## amorphous Si91C9 oxynitride with 87% N
ML-r2SCAN+rVV10 results
remark: a learned potential made the glass
density: 3.06 g/cm³

## ZrGaBe2 [Amm2]
ML-DFT (r2SCAN) results
shear modulus: 98 GPa

## Ca2 Ge1 O4 [Pnma, no. 62]
ML-r2SCAN0 results
electronic permittivity: 2.77

## Ga$_{0.23}$Ge$_{0.17}$Te$_{0.47}$S$_{0.13}$ glass
ML-hybrid DFT (HSE06) results
remark: a learned potential made the glass
predicted gap without tail states: 1.62 eV

## Ca4 Pd3 Rh1 [P4/mmm, no. 123]
ML-DFT (r2SCAN) results
plasma frequency: 3.94 eV

## Pnma NaMgF$_3$(001)/Pnma LaAcO$_3$(110) heterostructure
ML-r2SCAN+rVV10 with HSE06 band edges results
valence offset (film less substrate): -4.25 eV

## B3 Cs1 Mg4 O9 [Ama2, no. 40]
ML-DFT (r2SCAN) results
shear modulus: 32.6 GPa

## C$_{15}$H$_{11}$F$_2$NO [P$\bar{1}$, no. 2]
ML-hybrid DFT (HSE06) results
predicted band gap: 3.66 eV

## In1 Na1 O8 W2(11$\bar{1}$) [P2/c, no. 13], from the bulk band edges
ML-DFT (r2SCAN) results
ionization energy: 8.03 eV

## Ag3VO4 [P213], (110) surface
ML-r2SCAN+rVV10 results
ionization energy: 5.88 eV

## Ir2OSe2 [P63/m]
ML-r2SCAN+rVV10 results
formation energy: -0.29 eV/atom

## HgSbAsF10 [Cmm2]
ML-DFT (r2SCAN) results
bulk modulus: 15.8 GPa

## Rb2 S4 Zr1 [Pbca, no. 61], zirconium interstitial
ML-r2SCAN with HSE06 band edges results
remark: further charges may be stable
transition level above valence band (+1/0): 2.00 eV

## Fm$\bar{3}$m ZrN(100) deposited on I4/mcm Ni$_2$B(101), fit 4
ML-r2SCAN+rVV10 results
remark: this method failed a lab check
work of separation: 3.16 J/m²

## I$\bar{4}$2d ZnGeP$_2$(110) deposited on Pm$\bar{3}$m Sr$_3$PSb(110)
ML-r2SCAN+rVV10 results
remark: this method failed a lab check
work of separation: 0.94 J/m²

## Er3TmLu3Al9O24 [Cmc21]
ML-DFT (r2SCAN) results
remark: without LO-TO splitting
highest zone-center phonon frequency: 871 cm-1